Estimated by a model fitted to DFT

At the ML-HSE06 level, an O_P substitution beside potassium on the indium site in zinc-blende InP shows a fixed-charge binding energy for K_In(-2) + O_P(+1) → K_In–O_P(-1) of 1.92 eV.